Machine-learning estimates, not calculations

Crystal & System & Method & Remark & Result \\
\hline
polar orthorhombic HfO2 & Co_i defect in the first coordination shell of a vacancy left by a missing Hf atom & estimated HSE06 & shallow levels aren't counted & position of the +1/-1 level above the VBM 1.42 eV \\
monoclinic ZrO2 & complex of Cu in place of one Zr atom and a Sc atom occupying a Zr site & estimated HSE06 & - & Fermi-level-dependent binding energy at the host's own trapped hole's level 0.63 eV \\